Throughout this document, values are a machine-learned model's estimates of what the named functional would produce, not calculations or measurements. Some random noise has been added.

The surrogate HSE06 data give the pairing energy (neutral pair from neutral constituents, positive if bound) for the complex formed by a hydrogen-for-oxygen substitution and a nitrogen interstitial in cubic yttria as about 3.5 eV.
Within the surrogate HSE06 approximation, the pair binding energy (neutral pair from neutral constituents, positive if bound) for Na on Ge's site next to Sr on Ge's site in diamond-cubic Ge (Fd-3m) takes the value 2.7 eV.
Within the surrogate r2SCAN approximation, the work of adhesion (energy per area to part the interface into relaxed surfaces, leaving the impurity where the energy is lower) for the Os(0001)-on-Al₂O₃(0001) (corundum type) interface carrying a sheet density of 2.6e14 B atoms per cm² (remark: not checked against measurements) takes the value about 1.4 J m-2.
For interstitial S next to interstitial Zn in diamond-cubic Ge (Fd-3m), we find the surrogate HSE06 Eb (energy released on pairing) for neutral defects to be 0.9 eV.
For the amorphous Hf₀.₇Al₀.₃O₁.₅₉N₀.₁₈/SiGe(001) interface with an extra Li atom between lattice sites (remark: an idealized interface; a learned potential made the glass), the dopant segregation energy (best interface site relative to the semiconductor interior, negative if the interface is preferred) expected from surrogate r2SCAN is -2.1 eV.
Density functional theory with surrogate HSE06 puts the binding energy (positive if they attract) (between neutral defects) for the Hf interstitial complexed with In-site Ga in bixbyite indium oxide at about 0.20 eV.
